According to ML-DFT-r2SCAN, diamond(100) contacted by AuGa has an interface energy of 4.13 J/m².